Learned estimates of DFT results for real and hypothetical materials (not calculations)

crystal  symmetry  functional  birefringence at long wavelengths
Cs6Cl5F  C2/m  ML-r2SCAN+rVV10 shifted to the HSE06 gap  0.0011
ClF  P212121  ML-r2SCAN+rVV10 shifted to the HSE06 gap  0.43
SbAlI6  P41212  ML-r2SCAN+rVV10 shifted to the HSE06 gap  0.049
K10Li6AsP6Au5  P-1  ML-r2SCAN+rVV10 shifted to the HSE06 gap  0.51
RaAgSeF  P4/nmm  ML-r2SCAN+rVV10 shifted to the HSE06 gap  0.072
K2Cr2TiS6  C2/m  ML-r2SCAN shifted to the HSE06 gap  0.51
Cs2GeO2S  C2/m  ML-r2SCAN+rVV10 shifted to the HSE06 gap  0.136
Sr3Fe3SbGe2O14  P321  ML-r2SCAN+U shifted to the HSE06 gap  0.043